At the ML-r²SCAN+rVV10 level, W2TeSe3 (P-6m2) (at 300 K) shows a lattice contribution to the thermal conductivity with 100 nm grains of 13.3 W/(m·K).

At the ML-r²SCAN level, Cs2Zn3F8 (C2/m) shows a below-bandgap Fresnel reflectance of 0.0370.

According to ML-r²SCAN, B4LaW (Pbam, no. 55) has a frequency of the highest polar LO mode of 781 cm⁻¹.

At the ML-r²SCAN with HSE06 band edges level, Mn on Cu's site in La2Cu2O2TeS (P4mm) (remark: further charges may be stable) shows a donor ionization energy (+1/0) of 0.59 eV.

According to ML-r²SCAN, MoN2Zr4 (I4/mmm, no. 139) has a CIE L* of 75.3.

At the ML-r²SCAN level, Ba2CoPt2 (C2/c, no. 15) shows an interband ε2 at 0.5 eV of 35.2.

At the ML-r²SCAN+rVV10 level, InPdTe (P3m1, no. 156) shows a solar absorptance of an opaque sample of 44.5 %.

According to ML-r²SCAN+rVV10, P3ScSr3 (Pnma, no. 62) has a vibrational contribution to the free energy at 50 K of 31.9 meV/atom.